Q: What does ML-HSE give for monoclinic Rb2W2O7 (rubidium tungsten oxide) (P21/c)?
A: The predicted least direct gap with spin-orbit coupling is 4.1 eV.

Q: What does ML-r²SCAN give for Ca2Ga6RhWAu12 (R-3)?
A: The Debye temperature is 180 K.

Task: estimate the ML-r²SCAN result for orthorhombic antiperovskite Ca3OSi (Pnma).
Answer: highest phonon frequency 436 cm-1

Q: What does ML-r2SCAN+U give for tetragonal As2O4Se (P42/mbc)?
A: The electron mass (along c) is 0.6 m_e.

Task: estimate the ML-r²SCAN result for hexagonal La-Ag-Zn compound LaAg2Zn5 (P-6m2).
Answer: sunlight absorbed by an opaque piece 29 %

Task: estimate the ML-r²SCAN result for monoclinic Sb5Sc6Te (C2/m).
Answer: interband ε2 (1.25 eV) 13

Q: What does ML-r²SCAN give for tetragonal BaAc2IrO5 (barium actinium iridium oxide) (P4/mbm)?
A: The hole mass (in the ab plane) is 4 m_e.

Task: estimate the ML-r²SCAN result for orthorhombic Ag-Bi compound Ag3Bi (Imm2).
Answer: reflectance (550 nm) 67 %